Estimates, from a fitted model

In contrast, CuTi2Sr3Te2O14 has an ML-estimated conduction-band effective mass of 9.4 m₀.